Estimates for ideal, clean interfaces

With ML-estimated r²SCAN+rVV10, we obtain for a film of tetragonal W<sub>5</sub>Si<sub>3</sub>(110) on orthorhombic Si<sub>2</sub>CN<sub>4</sub>(100) (remark: this method failed a lab check: work of separation) a separation work of 2.44 J/m^2.